Machine-learning estimates, not calculations

ML-predicted HSE06 gives the nearest-neighbour configuration of an extra Li atom between lattice sites and Sn at a site normally held by Ga in wurtzite GaN a charge-conserving binding energy for Sn_Ga(+1) + Li_i(+1) → Sn_Ga–Li_i(+2) of -0.45 eV.

ML-HSE06 predicts that Ge on Ga's site next to Sc on Ga's site in beta-Ga2O3 has a binding energy (positive if they attract) (Ge_Ga(+1) + Sc_Ga(0) → Ge_Ga–Sc_Ga(+1)) of 0.04 eV.

surrogate HSE06 gives potassium substituting for carbon beside germanium substituting for silicon in 4H-SiC a reaction energy gain for Ge_Si(0) + K_C(+2) → Ge_Si–K_C(+2) of 0.32 eV.

ML-HSE06 gives a vacancy on the Hf sublattice adjacent to Na at a site normally held by Hf in monoclinic HfO2 a binding energy when E_F lies at the host's own trapped hole's level of 0.29 eV.

estimated HSE06 gives a single Na atom replacing In and interstitial Cu on neighbouring sites in bixbyite In2O3 a binding energy (positive if they attract) (Na_In(-2) + Cu_i(+2) → Na_In–Cu_i(0)) of 2.52 eV.

ML-predicted HSE06 predicts that the B vacancy adjacent to Ti substituting for B in h-BN [P63/mmc] has a binding energy (positive if they attract) (Ti_B(0) + v_B(-2) → Ti_B–v_B(-2)) of 3.27 eV.

estimated HSE06 predicts that Li replacing a Si atom paired with P at a Si site in Si2N2O [Cmc21] has an association energy for Li_Si(-3) + P_Si(+1) → Li_Si–P_Si(-2) of 2.57 eV.

surrogate HSE06 gives the first-neighbour pair formed by one Nb atom in place of a host Si atom and the V_Zr defect in ZrSiO4 [I41/amd] a binding energy (attraction positive) for Nb_Si(0) + v_Zr(-4) → Nb_Si–v_Zr(-4) of 0.75 eV.

surrogate HSE06 predicts that a nearest-neighbor pair of Ti on the Al site and a Nb_Al substitution in sapphire (Al2O3) has an energy gain upon Nb_Al(-1) + Ti_Al(-1) → Nb_Al–Ti_Al(-2) of 0.46 eV.

ML-estimated HSE06 gives a F atom at an interstitial site next to interstitial N in monoclinic ZrO2 a complex binding energy, F_i(0) + N_i(+2) → F_i–N_i(+2) of 1.31 eV.

surrogate HSE06 predicts that As on O's site next to Ti on Hf's site in Hf0.5Zr0.5O2 in hafnia's polar orthorhombic form, with Hf and Zr in alternate (001) planes has a fixed-charge binding energy for As_O(-1) + Ti_Hf(-1) → As_O–Ti_Hf(-2) of 0.24 eV.

ML-predicted HSE06 gives the V_P-C_i complex in cubic GaP a stabilization energy of the pair in v_P(0) + C_i(0) → v_P–C_i(0) of 2.72 eV.

ML-estimated HSE06 predicts that the complex formed by a vanadium interstitial and a zirconium dopant on a zinc site in zinc oxide has a binding energy of the complex for Zr(Zn)•• + vanadium(i)• + 2 e⁻ ⇌ (Zr(Zn)-vanadium(i))• (energy released on pairing) of -0.33 eV.

ML-HSE06 gives the O vacancy paired with the Cd-on-La substitution at nearest-neighbour distance in hexagonal La2O3 an energy lowering upon pairing, Cd_La(-3) + v_O(-1) → Cd_La–v_O(-4) of 0.62 eV.

ML-estimated HSE06 predicts that a single O interstitial directly beside the N_S substitutional defect in bulk 2H-WS2 has a binding energy in the neutral charge state of 0.44 eV.

ML-predicted HSE06 gives Na on the Sr sublattice immediately neighbouring an interstitial Cr atom in tetragonal SrTiO3 [I4/mcm] a fixed-charge binding energy (q = +1) of 0.3 eV.

ML-predicted HSE06 gives a nearest-neighbor pair of substitutional zinc on the tellurium sublattice and arsenic replacing a zinc atom in ZnTe [F-43m] an energy released by the reaction As_Zn(+1) + Zn_Te(+2) → As_Zn–Zn_Te(+3) of -0.07 eV.

ML-HSE06 predicts that the Cu_i-Cu_i pair in low quartz (SiO2) has a binding energy (positive if they attract) (between neutral defects) of 3.8 eV.

estimated HSE06 gives tellurium at a sulfur site beside a fluorine atom occupying a sulfur site in bulk 2H-MoS2 a binding energy of the +1 complex of 0.2 eV.

estimated HSE06 gives a single Be atom replacing Si immediately neighbouring the Lu_Si substitutional defect in beta-Si3N4 [P63/m] a defect-pair binding energy for Be_Si(-1) + Lu_Si(0) → Be_Si–Lu_Si(-1) of 1.22 eV.

ML-estimated HSE06 gives Hf on Y's site next to W on Y's site in bixbyite Y2O3 a E_B (neutral) of 0.57 eV.

surrogate HSE06 gives the In_C-N_C pair in diamond (C) a binding energy (positive if they attract) (Fermi level at mid-gap) of 3.36 eV.

estimated HSE06 predicts that Sc on the Zn sublattice paired with interstitial F at nearest-neighbour distance in InGaZnO4 [P2/m] (an ordered alloy) has a binding energy for all-neutral constituents of 2.84 eV.

ML-HSE06 predicts that Sb occupying one Ge site and the Ga-on-Ge substitution side by side in germanium has a binding energy of the complex formed via Ga_Ge(-1) + Sb_Ge(+1) → Ga_Ge–Sb_Ge(0) of 0.44 eV.

ML-estimated HSE06 gives Be on Si's site next to S on Si's site in silicon a binding energy evaluated at the conduction band's bottom of 1.35 eV.

surrogate HSE06 gives one La atom in place of a host Sn atom next to the In_Sn substitutional defect in litharge-type SnO a complex binding energy, In_Sn(-1) + La_Sn(-1) → In_Sn–La_Sn(-2) of -0.13 eV.

ML-HSE06 predicts that Re at a site normally held by Ca directly beside an interstitial C atom in fluorite CaF2 has an energy released by the reaction Re_Ca(+1) + C_i(+1) → Re_Ca–C_i(+2) of 1.21 eV.

surrogate HSE06 predicts that the As_Si-Zr_Ge complex in zinc-blende SiGe [F-43m] (an ordered alloy) has a binding energy when E_F lies at the conduction band's bottom of 0.39 eV.

surrogate HSE06 gives a missing N atom beside Ta at an Al site in wurtzite AlN [P63mc] a binding energy of the complex formed via Ta_Al(+1) + v_N(0) → Ta_Al–v_N(+1) of 2.38 eV.

ML-HSE06 gives the Sr-on-Ga substitution adjacent to a vacancy on the Ga sublattice in zinc-blende GaSb [F-43m] a binding energy (positive if they attract) (Sr_Ga(-1) + v_Ga(-3) → Sr_Ga–v_Ga(-4)) of -0.24 eV.

ML-HSE06 predicts that Ti on the Zn sublattice with an extra Fe atom between lattice sites as its nearest neighbour in zinc-blende ZnSe has a binding energy (Fermi level at the valence band's top) of -1.22 eV.

ML-HSE06 gives Hf at a site normally held by Mg and a single Ge atom replacing Mg side by side in rock-salt MgO a complex binding energy for total charge -1 of 1.5 eV.